Estimates for ideal, clean interfaces

When Pm-3m NiAl(110) on Pm-3m TbHg(110) is calculated with ML-predicted r²SCAN+rVV10, the work of separation is 2.4 J/m².